Estimates, from a fitted model

Columns: ML-estimated hardness [GPa]; ML-estimated incompressibility [GPa]
Pd4Y = 3.3 150
cubic TaN0.93 (space group No. 225) = 22 330
Ti2.708Ga0.924Al0.308Fe0.06 = 7.1 120
Mg0.97Pt0.03Ge2 = 3.3 55
Au2Mn2Sm = 2.9 90
Pt0.9Au0.1 = 1.3 270
Al4ErFe = 6.0 110
BiFe0.7Mn0.3O3 = 4.6 90
CrRbS2 = 3.0 61
In4Li = 0.70 36
cubic HfN5NbTaTiZr (space group No. 225) = 19 280
C3Hf2Y = 19 200